# Learned estimates of DFT results for materials that may not exist (not simulated directly)

Formula & Space group & Method & Electron effective mass [mₑ] \\
\hline
K2Ru3V2O8(CO3) & P-1 & ML-r2SCAN+U & 6.3 \\